Approximate values from a learned model for real and hypothetical materials.

## fcc Cu, boron dissolved at low concentration
ML-r2SCAN meta-GGA results
dissolution energy from the elemental solute: 1.22 eV